Surrogate-model predictions for known or invented materials

## SnMgSr2Se5 (space group Cmc21)
ML-DFT-r2SCAN results
elastic stiffness constant C12: 27 GPa

## Ti2MgTe4 (space group I4/mmm)
ML-DFT-r2SCAN results
elastic stiffness constant C12: 32 GPa

## Sn6LaSr (space group R-3m)
ML-DFT-r2SCAN results
elastic stiffness constant C12: 36 GPa

## CuPt4La (space group P-6m2)
ML-DFT-r2SCAN results
elastic stiffness constant C12: 137 GPa

## AuZn5Y6 (space group Immm)
ML-DFT-r2SCAN results
elastic stiffness constant C12: 48 GPa

## Sc2HfRh9 (space group P4/mmm)
ML-DFT-r2SCAN results
elastic stiffness constant C12: 173 GPa

## In7Mg2Ba3 (space group R-3m)
ML-DFT-r2SCAN results
elastic stiffness constant C12: 22 GPa

## GaAuNi2Pd4 (space group R-3m)
ML-DFT-r2SCAN results
elastic stiffness constant C12: 144 GPa

## Pb4Rh3Pt19Fe3 (space group P1)
ML-DFT-r2SCAN results
elastic stiffness constant C12: 156 GPa

## Hf2PtCu3 (space group R-3m)
ML-DFT-r2SCAN results
elastic stiffness constant C12: 124 GPa

## Zn10Ir2Y (space group Cmcm)
ML-DFT-r2SCAN results
elastic stiffness constant C12: 85 GPa

## Y4Te5S (space group C2/m)
ML-r2SCAN+rVV10 results
elastic stiffness constant C12: 23 GPa

## Rh6SnCu4Se8 (space group I41/amd)
ML-DFT-r2SCAN results
elastic stiffness constant C12: 81 GPa

## GaTm4Sr2Si3 (space group P-4m2)
ML-DFT-r2SCAN results
elastic stiffness constant C12: 35 GPa

## Cs6SnHgTe4S (space group R3)
ML-r2SCAN+rVV10 results
elastic stiffness constant C12: 9 GPa

## U4PbO12 (space group C2/m)
ML-r2SCAN+U results
elastic stiffness constant C12: 71 GPa

## MgBe2P9Au2 (space group C2/m)
ML-DFT-r2SCAN results
elastic stiffness constant C12: 49 GPa

## Sn6CoY2 (space group Cmmm)
ML-DFT-r2SCAN results
elastic stiffness constant C12: 39 GPa

## Ga2In3Ca (space group Pmc21)
ML-DFT-r2SCAN results
elastic stiffness constant C12: 38 GPa

## Zn6Zr6Y5Ca3Ge12 (space group I4mm)
ML-r2SCAN+rVV10 results
elastic stiffness constant C12: 62 GPa

## Ag2Yb3 (space group Immm)
ML-DFT-r2SCAN results
elastic stiffness constant C12: 33 GPa

## AlAg3S4 (space group I-42m)
ML-DFT-r2SCAN results
elastic stiffness constant C12: 66 GPa

## SnTiMgGe3 (space group I4/mcm)
ML-DFT-r2SCAN results
elastic stiffness constant C12: 53 GPa

## Zn2HfBr8 (space group C2/m)
ML-DFT-r2SCAN results
elastic stiffness constant C12: 7 GPa

## Sr2Zr6Sb3AsW6 (space group Cm)
ML-DFT-r2SCAN results
elastic stiffness constant C12: 68 GPa

## La3CS2 (space group Fddd)
ML-DFT-r2SCAN results
elastic stiffness constant C12: 46 GPa

## NbHgO4 (space group P-1)
ML-r2SCAN+U results
elastic stiffness constant C12: 59 GPa

## BaCuSiO3F2 (space group P63/m)
ML-DFT-r2SCAN results
elastic stiffness constant C12: 67 GPa

## Pt2Ir2Sn5Tc4Nb6 (space group P2)
ML-DFT-r2SCAN results
elastic stiffness constant C12: 147 GPa

## InAg5Al6 (space group P21/c)
ML-DFT-r2SCAN results
elastic stiffness constant C12: 72 GPa

## Fr4SiRuPbO7 (space group R-3c)
ML-DFT-r2SCAN results
elastic stiffness constant C12: 33 GPa

## TaMn (space group P21/m)
ML-DFT-r2SCAN results
elastic stiffness constant C12: 113 GPa